Rough figures, taken from calculations and perturbed at random

HfO2 (space group P2_1/c), copper hopping between interstitial positions, monoclinic, q = +2, unpaired electrons: 1
functional: approximate r2SCAN
three-dimensional migration energy: 2.68 eV

HfSiO4 (space group I41/amd), Si on Hf's site next to Y on Hf's site
functional: approximate HSE06
(0/-1) acceptor level below the conduction band: 6.59 eV

diamond (C), sulfur–vacancy pair (S_C–Vac_C)
functional: approximate HSE06
binding energy E_b (neutral defects, energy released on pairing): 10.63 eV

ordered Hf0.5Zr0.5O2 (space group Pc), hafnium–oxygen divacancy (Vac_Hf–Vac_O), ordered alloy structure
functional: approximate HSE06
remark: v_Hf–v_O(-4) may not be converged; v_Hf–v_O(-6) may not be converged
(-4/-6) transition level above the valence band: 5.52 eV

Ta (space group Im-3m), vacancy-mediated vanadium diffusion on the tantalum sublattice, bcc
functional: approximate r2SCAN
three-dimensional migration energy: 1.19 eV

sphalerite-type CdTe, fluorine replacing tellurium (F_Te)
functional: approximate HSE06
(+1/-1) transition level above the valence band: 1.23 eV

monoclinic ZrO2, magnesium–silicon complex (Mg_Zr–Si_Zr)
functional: approximate HSE06
remark: the host may rearrange around Mg_Zr–Si_Zr(0)
(0/-2) transition level below the conduction band: 3.76 eV

α-Al2O3 (space group R-3c), carbon–zirconium complex (C_Al–Zr_Al)
functional: approximate HSE06
remark: C_Al–Zr_Al(0) has rearranged away from the named sites
(+2/0) transition level above the valence band: 3.85 eV

wurtzite AlN (space group P63mc), Mg on Al's site next to Sc on Al's site
functional: approximate HSE06
(0/-1) acceptor level below the conduction band: 4.73 eV

diamond cubic Si, nitrogen–oxygen complex (N_i–O_i)
functional: approximate HSE06
binding energy E_b (neutral defects, energy released on pairing): 1.92 eV

Y2O3 (space group Ia-3), hafnium hopping between interstitial positions, bixbyite, q = +4
functional: approximate r2SCAN
remark: r2SCAN's barrier changed by -0.49 eV from the smaller supercell to the larger, so it may not be converged in the cell's size; In r2SCAN a form with the displaced host atom further from the guest, or the host further rearranged, lies up to 0.4 eV below the lowest compact form
three-dimensional migration energy: 2.1 eV

wurtzite ZnO (space group P63mc), vacancy of O next to a vacancy of O
functional: approximate HSE06
remark: v_O–v_O(+4) may not be converged
(+4/+2) transition level above the valence band: 0.55 eV

cubic GaAs, boron–gallium complex (B_Ga–Ga_As)
functional: approximate HSE06
remark: B_Ga–Ga_As(-2) can rearrange into a lower defect; B_Ga–Ga_As can rearrange into a lower defect
binding energy E_b (B_Ga[0] + Ga_As[-2] ⇌ (B_Ga–Ga_As)[-2], energy released on pairing): 0.01 eV

GeO2 (space group P4_2/mnm), chlorine hopping between interstitial positions, rutile, q = +1
functional: approximate r2SCAN
ΔE_m ([0 0 1] direction): 0.9 eV

bixbyite In2O3, zirconium–oxygen complex (Zr_In–O_i)
functional: approximate HSE06
(+2/+1) double donor level above the valence band: 0.41 eV

beta-Ga2O3 (space group C2/m), nitrogen–zinc complex (N_O–Zn_Ga)
functional: approximate HSE06
remark: N_O–Zn_Ga(+1) is lower with its parts further apart; N_O–Zn_Ga(+1) has rearranged away from the named sites; the host may rearrange around N_O–Zn_Ga(+1)
(+2/+1) double donor level above the valence band: 0.97 eV